Estimates from a network trained on simulations for possibly hypothetical materials (not calculations):

According to ML-r2SCAN, Ba2AuIrGa6 (R-3m) has an Im ε_inter at ħω = 0.75 eV of 40.2.
According to ML-r2SCAN, Sb6IrPd5 (Cmmm) has an Im ε_inter at ħω = 0.75 eV of 58.
At the ML-r2SCAN level, monoclinic Sr14YGa14Co3Ir7 (Cc) shows an Im ε_inter at ħω = 0.75 eV of 37.2.
According to ML-r2SCAN, HfSi3Sn2C2 (P3m1) has an Im ε_inter at ħω = 0.75 eV of 14.4.
According to ML-r2SCAN, orthorhombic calcium lanthanum tungsten carbide (CaLa3W4C2) (Amm2) has an Im ε_inter at ħω = 0.75 eV of 40.1.
According to ML-r2SCAN, tetragonal DySi2C2 (P4/mbm) has an Im ε_inter at ħω = 0.75 eV of 12.3.
At the ML-r2SCAN level, cubic Sc2Ti8Sn4Au2C5 (Pm-3m) shows an Im ε_inter at ħω = 0.75 eV of 38.9.
According to ML-r2SCAN, cubic calcium magnesium iridium oxide (CaMg3Ir4O12) (Im-3) has an Im ε_inter at ħω = 0.75 eV of 10.5.
At the ML-r2SCAN level, orthorhombic intermetallic ScNiRhIr (Pmmm) shows an Im ε_inter at ħω = 0.75 eV of 59.
At the ML-r2SCAN level, monoclinic copper sulfide (Cu3S4) (C2/m) shows an Im ε_inter at ħω = 0.75 eV of 23.1.
At the ML-r2SCAN level, monoclinic Zr2V11Ge10B2 (C2/m) shows an Im ε_inter at ħω = 0.75 eV of 45.4.
According to ML-r2SCAN, SrRhPdSn2 (P4/nmm) has an Im ε_inter at ħω = 0.75 eV of 52.
At the ML-r2SCAN level, Nb4CuAlC2 (P-6m2) shows an Im ε_inter at ħω = 0.75 eV of 45.4.
According to ML-r2SCAN, rhombohedral intermetallic In4AgZn2 (R-3m) has an Im ε_inter at ħω = 0.75 eV of 80.
At the ML-r2SCAN level, orthorhombic intermetallic Ti2Fe3In3 (Pmmm) shows an Im ε_inter at ħω = 0.75 eV of 42.7.
According to ML-r2SCAN, orthorhombic silver palladium sulfide (AgPd2S4) (Cmmm) has an Im ε_inter at ħω = 0.75 eV of 8.8.
According to ML-r2SCAN, tetragonal intermetallic NbVPd14 (P4/mmm) has an Im ε_inter at ħω = 0.75 eV of 73.
At the ML-r2SCAN level, rhombohedral intermetallic SrAgAl2 (R-3m) shows an Im ε_inter at ħω = 0.75 eV of 29.8.
At the ML-r2SCAN level, Sc3NiCu2 (Cmmm) shows an Im ε_inter at ħω = 0.75 eV of 25.5.
At the ML-r2SCAN level, orthorhombic intermetallic VNi2MoPt2 (Fmmm) shows an Im ε_inter at ħω = 0.75 eV of 56.
At the ML-r2SCAN level, Au3Ga (Pmmn) shows an Im ε_inter at ħω = 0.75 eV of 43.1.
According to ML-r2SCAN, monoclinic intermetallic Y2Ni2Ba (C2/c) has an Im ε_inter at ħω = 0.75 eV of 42.4.
At the ML-r2SCAN level, cubic intermetallic IrCoCuAl (F-43m) shows an Im ε_inter at ħω = 0.75 eV of 44.5.
According to ML-r2SCAN, orthorhombic intermetallic Ag5AuCu2 (Immm) has an Im ε_inter at ħω = 0.75 eV of 27.1.
According to ML-r²SCAN+rVV10, orthorhombic cobalt iron selenide (CoFeSe3) (Pca2_1) has an Im ε_inter at ħω = 0.75 eV of 21.1.
According to ML-r2SCAN, hexagonal niobium tantalum gallium carbide (NbTaGaC) (P-6m2) has an Im ε_inter at ħω = 0.75 eV of 29.5.
At the ML-r2SCAN level, CaMgAg6 (Pmm2) shows an Im ε_inter at ħω = 0.75 eV of 56.
According to ML-r2SCAN, CaYPd2Ga2 (P-3m1) has an Im ε_inter at ħω = 0.75 eV of 33.9.
According to ML-r2SCAN, orthorhombic intermetallic TaFe2Cu10 (Fmmm) has an Im ε_inter at ħω = 0.75 eV of 69.
At the ML-r2SCAN level, monoclinic TaTiNb6Zn8N16 (C2/m) shows an Im ε_inter at ħω = 0.75 eV of 5.2.
At the ML-r²SCAN+rVV10 level, tetragonal Y3Ag9Sn2Sb4Te14 (P4/m) shows an Im ε_inter at ħω = 0.75 eV of 8.6.
According to ML-r2SCAN, tetragonal barium magnesium tin germanide (Ba4Mg4SnGe3) (P4/m) has an Im ε_inter at ħω = 0.75 eV of 4.28.